ML-r2SCAN+rVV10 predicts that RuLaCa2 (space group No. 63) has an E_form of -0.08 eV/atom.

ML-r²SCAN gives GaCu2Sc6 (space group No. 71) an E_form of -0.28 eV/atom.

ML-r²SCAN gives Ti6GeAs2 (space group No. 189) an E_form of -0.86 eV/atom.

ML-r²SCAN predicts that Hf18TiZn4In6AsAu (space group No. 35) has an E_form of -0.31 eV/atom.

ML-r²SCAN predicts that AuZnGe2Sb4 (space group I-4) has an E_form of 0.06 eV/atom.

ML-r²SCAN gives Zn5Sc (space group No. 123) an E_form of -0.22 eV/atom.

ML-r2SCAN+rVV10 predicts that AlTa2Te5P2O6 (space group No. 146) has an E_form of -1.65 eV/atom.

ML-r²SCAN gives Nd6In23Ga4Ag3Te12 (space group Pnnm) an E_form of -0.56 eV/atom.